Estimates, from a fitted model

For each compound: ML-estimated Debye temperature [K]; ML-estimated Hill shear modulus [GPa]; ML-estimated bulk modulus B [GPa]; ML-estimated formation enthalpy [eV/atom]; ML-estimated highest phonon frequency [THz]
V0.07Ta0.93: 254 68 198 -0.01 6.5
Rh0.4Pd0.6 (No. 225): 365 82 215 0.03 6.7
SmKP2: 269 24.5 43.6 -1.05 12
Hg1 Ir2: 221 67 218 0.25 6.3
Gd1 Ir1 O6 Sr2: 379 52 148 -2.59 22
Ir2 Sn2 Ta1: 224 59 174 -0.35 6.9
Ba0.99Ca0.01Cl2: 212 14.0 32.2 -2.98 5.4
TeGeO4: 304 27.0 40.0 -1.50 26
P2 Se1 Sr4: 263 26.7 44.0 -1.52 8.5
I0.1Br0.9: 117 5.3 9.3 -0.12 8.4
Si0.79Sn0.21 (No. 227): 439 51 81 0.02 15
W3Ge6.78Ga0.22: 439 123 178 0.00 8.3
Bi1 Sn1 Te3: 156 16.4 35.4 -0.23 5.1
Sn0.05Te0.2Pb0.8Se0.95: 158 19.1 39.7 -0.42 3.8
B7 K5 Tb1: 318 17.4 30.8 -0.04 34
Er0.75Mn1.25O3: 475 77 161 -2.83 22
Fe2 La1 N1 P1: 406 79 130 -0.97 18
Nb1 O6 P1 Ru1: 451 57 111 -2.23 32
Li2Ni3B: 392 48.1 114 -0.22 21
Ba4 Hg1 In6 Se14: 179 16.5 32.5 -1.20 7.4
GaSb0.45As0.55: 302 40.1 66 -0.31 7.8
Ge6 Tm1 Yb6: 228 36.0 70 -0.85 6.9
Nd1 Os4 Sn12: 255 50.0 105 -0.17 6.7
C2 Ge1 Mg2 Si2: 578 70 99 -0.04 24
Sm3Cu3Bi4: 233 42.7 74 -0.68 5.6
Cr3 O2 Sb2 Sr2: 270 41.9 65 -1.39 13
B2 Pb1 (No. 225): 301 51 88 0.29 28
Au1 Si1: 233 37.7 113 -0.05 11
Ca2 Pt2 Si1: 250 37.9 95 -0.98 11
Mn3 S12 Yb1: 274 19.7 36.1 -0.74 14
F9 Mg3 Nb1 O1: 491 46.1 73 -3.56 23
Ir1 O6 Sm1 Sr2: 379 50.0 150 -2.59 22